Machine-learning estimates, not calculations

According to ML-estimated r2SCAN+rVV10, the Hf2Ge(211)/BaAu2P4(001) interface (remark: this method failed a lab check: work of separation) has an interface separation energy of 2.85 J m-2.

At the ML-estimated r2SCAN+rVV10 level, the Ge2ON2(110)/Tm2O2S(01-11) interface shows an interface separation energy of 1.47 J m-2.

At the ML-estimated r2SCAN+rVV10 level, R-3 NaBiO3(0001) on P42/mnm ZnF2(101) shows an interface separation energy of 0.42 J m-2.

At the ML-estimated r2SCAN+rVV10 level, the Zr(0001)/Na(100) interface shows an interface separation energy of 1.15 J m-2.

At the ML-estimated r2SCAN+rVV10 level, the ZrRh3(111)/monoclinic MoO2(10-1) interface shows an interface separation energy of 2.88 J m-2.

At the ML-estimated r2SCAN+rVV10 level, the YB4(100)/Rb2TeCl6(111) interface (remark: this method failed a lab check: work of separation) shows an interface separation energy of 1.12 J m-2.

At the ML-estimated r2SCAN+rVV10 level, the Cr2AlC(0001)/CaO(100) interface (remark: this method failed a lab check: work of separation) shows an interface separation energy of 1.06 J m-2.

At the ML-estimated r2SCAN+rVV10 level, the Ti5Se4(110)/Cu(110) interface shows an interface separation energy of 1.66 J m-2.